Values estimated by a neural network for real and hypothetical materials (not calculations):

ML-r2SCAN with HSE06 band edges run on BaMgTe2O7 in Ama2, substitutional Co impurity at the O site (remark: further charges may be stable) finished: transition level above valence band (+1/0) = 2.63 eV
ML-HSE06 hybrid DFT run on SnSb2O7 in C2/c, substitutional F impurity at the O site (remark: further charges may be stable) finished: transition level above valence band (+1/0) = 2.77 eV
ML-DD-RSH-CAM run on Y3GaSe6 in Cmc21, Ga on Se's site (remark: further charges may be stable) finished: transition level above valence band (+1/0) = 1.94 eV
ML-HSE06 hybrid DFT run on Ca2Cu2Te3 in Cmcm, substitutional S impurity at the Cu site (remark: further charges may be stable) finished: transition level above valence band (+1/0) = 0.23 eV
ML-HSE06 hybrid DFT run on CaZn3O4 in Cm, substitutional Br impurity at the O site (remark: further charges may be stable) finished: transition level above valence band (+1/0) = 2.96 eV
ML-r2SCAN with HSE06 band edges run on Sr3Al2P4 in C2/c, Pr on Sr's site (remark: further charges may be stable; 4f levels left out) finished: transition level above valence band (+1/0) = 1.75 eV
ML-r2SCAN with HSE06 band edges run on MoP2S2 in P3m1, P antisite on the Mo site (remark: further charges may be stable) finished: transition level above valence band (+1/0) = 0.31 eV
ML-HSE06 hybrid DFT run on Li2CN2 in I4/mmm, substitutional vanadium impurity at the Li site (remark: further charges may be stable) finished: transition level above valence band (+1/0) = 3.47 eV